SrRaF4 (space group P4/nmm)
functional: ML-r2SCAN+rVV10
effective electron mass in the c direction: 0.54 mₑ

Al2Ba5O10 (space group C222_1)
functional: ML-r2SCAN and HSE06
IR intensity of the most intense mode: 1199 km/mol